## C<sub>4</sub>H<sub>14</sub>N<sub>2</sub>O<sub>7</sub>S<sub>2</sub>Mg [P-1, no. 2]
ML-r²SCAN+rVV10 shifted to the HSE06 gap results
refractive index at 589 nm: 1.62

## GeH<sub>6</sub>CN<sub>8</sub>O<sub>4</sub> [P-1, no. 2]
ML-r²SCAN+rVV10 shifted to the HSE06 gap results
refractive index at 589 nm: 1.74

## F<sub>11</sub>OTl<sub>6</sub> [Cm, no. 8]
ML-r²SCAN+U shifted to the HSE06 gap results
refractive index at 589 nm: 1.89

## Br<sub>6</sub>KNp [C2/c, no. 15]
ML-r²SCAN+rVV10 shifted to the HSE06 gap results
refractive index at 589 nm: 2.23

## O<sub>4</sub>SiV [I4<sub>1</sub>md, no. 109]
ML-r²SCAN+U shifted to the HSE06 gap results
refractive index at 589 nm: 2.37

## C24H18ClCo2KO8 [P-1]
ML-r²SCAN+rVV10 shifted to the HSE06 gap results
refractive index at 589 nm: 1.83

## BiCl<sub>6</sub>KNa<sub>2</sub> [R-3, no. 148]
ML-r²SCAN shifted to the HSE06 gap+SOC results
refractive index at 589 nm: 1.82

## dittmarite-type KNiPO<sub>4</sub>·H<sub>2</sub>O
ML-r²SCAN shifted to the HSE06 gap results
refractive index at 589 nm: 1.63

## Rb3Al2InGeAs4 [Cc]
ML-r²SCAN+rVV10 shifted to the HSE06 gap results
refractive index at 589 nm: 3.50

## CoNb<sub>2</sub>O<sub>9</sub>Ra<sub>3</sub> [P-3m1, no. 164]
ML-r²SCAN+U shifted to the HSE06 gap results
refractive index at 589 nm: 2.24

## Ba<sub>2</sub>GeS<sub>2</sub>Te<sub>2</sub> [P2<sub>1</sub>/m, no. 11]
ML-r²SCAN+rVV10 shifted to the HSE06 gap results
refractive index at 589 nm: 2.83

## GaAsS4 [P-42c]
ML-r²SCAN+rVV10 shifted to the HSE06 gap results
refractive index at 589 nm: 2.41

## ORb<sub>6</sub>Se<sub>2</sub> [P-3m1, no. 164]
ML-r²SCAN+rVV10 shifted to the HSE06 gap results
refractive index at 589 nm: 1.99

## C<sub>14</sub>H<sub>30</sub>N<sub>8</sub>O<sub>4</sub>Cd [P-1, no. 2]
ML-r²SCAN+rVV10 shifted to the HSE06 gap results
refractive index at 589 nm: 1.66

## Ba2Cl3Br [C2/m]
ML-r²SCAN+rVV10 shifted to the HSE06 gap results
refractive index at 589 nm: 1.72

## La<sub>2</sub>S<sub>4</sub>Zn [Pnma, no. 62]
ML-r²SCAN shifted to the HSE06 gap results
refractive index at 589 nm: 2.44